crystal	functional	remark	estimated E_Tauc [eV]
amorphous Pb0.3Ti0.27Bi0.27La0.16O1.48	ML-r2SCAN with HSE06's shift	a learned potential made the glass; this method failed a lab check	3.26
amorphous La0.5Ta0.31Hf0.19O1.9	ML-r2SCAN with HSE06's shift	a learned potential made the glass; this method failed a lab check	5.14
amorphous Si0.7Ge0.18Nb0.12O2.06	ML-r2SCAN with HSE06's shift	a learned potential made the glass; this method failed a lab check	5.20
amorphous Zr0.38Ti0.35Ge0.17La0.1O1.95	ML-r2SCAN with HSE06's shift	a learned potential made the glass; this method failed a lab check	4.43
amorphous Si0.82Al0.12Mg0.06O1.88	ML-r2SCAN with HSE06's shift	a learned potential made the glass; this method failed a lab check	7.06
amorphous Si0.58Mg0.3P0.12O1.76	ML-r2SCAN with HSE06's shift	a learned potential made the glass; this method failed a lab check	6.58
amorphous B0.59La0.41O1.5	ML-r2SCAN with HSE06's shift	a learned potential made the glass; this method failed a lab check	6.32
amorphous Si0.61Na0.19Ba0.12P0.08O1.64	ML-r2SCAN with HSE06's shift	a learned potential made the glass; this method failed a lab check	6.36
amorphous Te52Ca28Hf20 oxynitride with 20% N	ML-r2SCAN with HSE06's shift	a learned potential made the glass; this method failed a lab check	3.30
amorphous Se0.71Sb0.23Si0.06	ML-r2SCAN with HSE06's shift	a learned potential made the glass; this method failed a lab check	1.34
amorphous Se0.53Ta0.34Ga0.13	ML-r2SCAN with HSE06's shift	a learned potential made the glass; this method failed a lab check	2.07
amorphous Ge46S48Te6	ML-r2SCAN with HSE06's shift	a learned potential made the glass; this method failed a lab check	1.05
amorphous Te66Nb34 oxide	ML-r2SCAN with HSE06's shift	a learned potential made the glass; this method failed a lab check	3.59
amorphous Mg76La14Fe10 oxynitride with 29% N	ML-r2SCAN with HSE06's shift	a learned potential made the glass; this method failed a lab check	3.22
amorphous Ta40Zr32Hf28 oxide	ML-r2SCAN with HSE06's shift	a learned potential made the glass; this method failed a lab check	4.84
amorphous Si0.71Ti0.15La0.14O1.93	ML-r2SCAN with HSE06's shift	a learned potential made the glass; this method failed a lab check	4.76